README: all listed values are machine-learned estimates of what the stated method would give and should not be cited as calculations or measurements. Some random noise has been added.

The value we adopt for the surrogate r2SCAN+rVV10 relaxed separation energy per unit area of Pt(111) deposited over 5.5 atoms/nm² of Cl on LiCl(110) (rock salt structure) (remark: this method failed a lab check: a work of adhesion's change between two substrates) is about 0.45 J/m².
Evaluating the neutral complex binding energy for the nearest-neighbour configuration of Pd at a site normally held by Zn and the H_i defect in zinc-blende ZnS with surrogate HSE06 gives 2.32 eV.
For N at a site normally held by Si in the interfacial region of TiSi/SiGe(001) (remark: an idealized interface), we find the surrogate r2SCAN interface segregation energy (referenced to the dopant inside the semiconductor, negative if the best interface site attracts it) to be -3.0 eV.
Surrogate HSE06 | a pair of adjacent defects in Ge comprising substitutional Se and a single Ca atom replacing Ge (remark: all defects neutral) | pairwise binding energy | about 2.6 eV
The value we adopt for the surrogate HSE06 pair binding energy (neutral charge states, negative if unbound) of Mg occupying one Ga site and a single Cl atom replacing As side by side in InGaAs2 is about 1.93 eV.
We consider an interface between amorphous Y2O3 and SiGe(001) containing an extra Zn atom between lattice sites (remark: an idealized interface; a learned potential made the glass), for which the surrogate r2SCAN segregation energy (minimum dopant energy over interface sites minus its energy within the semiconductor) is -1.5 eV.
The table lists the surrogate HSE06 defect-pair binding energy (all species neutral, positive for attraction) for one F atom in an interstitial position next to a single Ta interstitial in ZnS (F-43m) as 3.31 eV.
In surrogate r2SCAN, the work of adhesion (energy per area to part the interface into relaxed surfaces, leaving the impurity where the energy is lower) associated with the Rh(111)/rutile-type IrO2(101) boundary decorated with 4.1 atoms of Si per square nanometre (remark: not checked against measurements) is 1.9 J/m2.
With surrogate r2SCAN, the separation energy per unit area (after relaxation, impurity kept on the side that minimizes the energy) for Al(111) on rutile-type SnO2(110) with a sheet density of 1.3e15 N atoms per cm² between them (remark: not checked against measurements) is 2.5 J/m².
Modelling the TiN(001)/rock salt-type TaN(001) stack with S at 0.44 monolayer coverage between the layers (remark: not checked against measurements) with surrogate r2SCAN, one finds that the relaxed work of adhesion is 0.8 J/m².
Our surrogate HSE06 estimate of the defect-defect binding energy for the 1NN complex of a single Pd interstitial with the Fe_i defect in tetragonal SrTiO3 (remark: all defects neutral) is about 0.73 eV.
For reference, the surrogate r2SCAN dopant segregation energy (best interface site relative to the semiconductor interior, negative if the interface is preferred) for the H interstitial at an interface site in the Au/Si(110) stack (remark: an idealized interface) is -0.66 eV.
Surrogate r2SCAN predicts the segregation energy per dopant atom for the Ga-on-Si substitution at the junction of TiPdGe and SiGe(001) (remark: an idealized interface) to be about -0.5 eV.
Within the surrogate HSE06 approximation, the defect-pair binding energy for vanadium on a host lattice site paired with the Ca-on-Ge substitution at nearest-neighbour distance in Ge (remark: all defects neutral) takes the value 2.54 eV.
The surrogate HSE06 prediction for the overall cluster binding energy (all species neutral, positive when more stable than the fully separated parts) of the vacancy-dopant cluster Mg3GaV in Si (Fd-3m) is 6.5 eV.
System: an extra F atom between lattice sites in the interfacial region of TiAl3/Si(001) (remark: an idealized interface); functional: surrogate r2SCAN; bulk-to-interface transfer energy (dopant energy at the best interface site minus that in the semiconductor): about -0.9 eV.
For the dopant-decorated vacancy N2Mg2V in silicon, we find the surrogate HSE06 total binding energy (neutral cluster relative to all its separate neutral parts, positive if bound) to be 7.3 eV.
